1. amorphous Hf0.38Sn0.32Te0.17Si0.13: ML-DFT (r2SCAN) (remark: a learned potential made the glass) static k value 21.0
2. a-SiO2/a-HfO2 interface with Tb–Tl oxide interlayer (cation ratio 75:25): ML-DFT (r2SCAN) (remark: a learned potential made the glass; this method failed a lab check; the HfO2 is largely crystalline) ΔVt -0.610 V
3. Ag3F8Ir in C2, #5: ML-DFT (r2SCAN) incompressibility 35.0 GPa
4. SrCaS2 in Fd-3m: ML-r2SCAN+rVV10 (remark: without LO-TO splitting) top zone-centre optical mode 272 cm⁻¹